According to ML-r2SCAN+rVV10 with HSE06 band edges, WSi2(001) on top of AlInAs2(001) [zincblende (100)] (remark: this method failed a lab check) has an electron injection barrier of 0.63 eV.
At the ML-r2SCAN+rVV10 with HSE06 band edges level, Hf5Ge3(0001) on top of MnTe(10-12) (remark: this method failed a lab check) shows an electron injection barrier of 0.48 eV.
At the ML-r2SCAN+rVV10 with HSE06 band edges level, Cmc21 MoP2(111) on P42/mnm SnO2(110), fit 2 (remark: this method failed a lab check) shows an electron injection barrier of -0.29 eV.
According to ML-r2SCAN+rVV10 with HSE06 band edges, Ni(111) on top of SrCaSn(001) (remark: this method failed a lab check) has an electron injection barrier of 0.45 eV.
At the ML-r2SCAN+rVV10 with HSE06 band edges level, fcc Co(111) on top of Al2Te3(100) [C2/m] (remark: this method failed a lab check) shows an electron injection barrier of 0.67 eV.
At the ML-r2SCAN+rVV10 with HSE06 band edges level, I4/mmm Y2BiO2(101) on P4/nmm TmOI(001) (remark: this method failed a lab check; 4f levels left out) shows an electron injection barrier of 0.47 eV.
At the ML-r2SCAN+rVV10 with HSE06 band edges level, LaSe(100) on top of SrBi2Ta2O9(100) (remark: this method failed a lab check) shows an electron injection barrier of 0.49 eV.
At the ML-r2SCAN+rVV10 with HSE06 band edges level, Pm-3m ZrRu(100) on P-4m2 AlInP2(100) [zincblende (110)] (remark: this method failed a lab check) shows an electron injection barrier of 1.08 eV.
According to ML-r2SCAN+rVV10 with HSE06 band edges, Fddd TiSi2(001) on F-43m CuBr(110) (remark: this method failed a lab check) has an electron injection barrier of 1.05 eV.
According to ML-r2SCAN+rVV10 with HSE06 band edges, PrMg(110) on top of BAs(110) (remark: this method failed a lab check; 4f levels left out) has an electron injection barrier of 1.32 eV.
According to ML-r2SCAN+rVV10 with HSE06 band edges, LuRh2(110) on top of ZnO(10-10) (remark: this method failed a lab check) has an electron injection barrier of -0.07 eV.
According to ML-r2SCAN+rVV10 with HSE06 band edges, Pt(110) on top of Ba2ZrO4(001) (remark: this method failed a lab check) has an electron injection barrier of 1.76 eV.
At the ML-r2SCAN+rVV10 with HSE06 band edges level, NbGa3(001) on top of TeO2(101) (remark: this method failed a lab check) shows an electron injection barrier of 1.55 eV.
According to ML-r2SCAN+rVV10 with HSE06 band edges, Pm(0001) on top of Ta2O5(110) (remark: this method failed a lab check; 4f levels left out) has an electron injection barrier of 0.42 eV.
At the ML-r2SCAN+rVV10 with HSE06 band edges level, P63/mmc TaS2(0001) on P63/mmc Na3As(0001) (remark: this method failed a lab check) shows an electron injection barrier of 0.51 eV.
According to ML-r2SCAN+rVV10 with HSE06 band edges, FeNi3(111) on top of BaHCl(001) (remark: this method failed a lab check) has an electron injection barrier of 1.86 eV.
At the ML-r2SCAN+rVV10 with HSE06 band edges level, P63/mmc Os(10-10) on C2/m Ga2O3(100) (remark: this method failed a lab check) shows an electron injection barrier of 0.41 eV.
According to ML-r2SCAN+rVV10 with HSE06 band edges, Au(100) on top of InSbS3(001) (remark: this method failed a lab check) has an electron injection barrier of 0.41 eV.
According to ML-r2SCAN+rVV10 with HSE06 band edges, YSi(010) on top of Ba2BiSbO6(10-11) (remark: this method failed a lab check) has an electron injection barrier of 0.25 eV.
According to ML-r2SCAN+rVV10 with HSE06 band edges, PtSe2(0001) on top of SrCaSi(001) (remark: this method failed a lab check) has an electron injection barrier of 0.63 eV.
At the ML-r2SCAN+rVV10 with HSE06 band edges level, P6/mmm HfB2(0001) on F-43m InAs(110) (remark: this method failed a lab check) shows an electron injection barrier of -0.50 eV.
At the ML-r2SCAN+rVV10 with HSE06 band edges level, TiAl(110) on top of MnTe(10-12) (remark: this method failed a lab check) shows an electron injection barrier of 0.61 eV.
According to ML-r2SCAN+rVV10 with HSE06 band edges, ScSi(010) on top of SrAgP(0001) (remark: this method failed a lab check) has an electron injection barrier of 0.76 eV.
According to ML-r2SCAN+rVV10 with HSE06 band edges, NiGe(101) on top of 4H SiC(11-20) (remark: this method failed a lab check) has an electron injection barrier of 1.70 eV.